Estimated by a model fitted to DFT

Crystal	Theory	Remark	Work of separation per unit area [J/m2]
cubic Cu(100)/cubic CeO2(111) interface	ML-r2SCAN+rVV10	this method failed a lab check: work of separation	1.4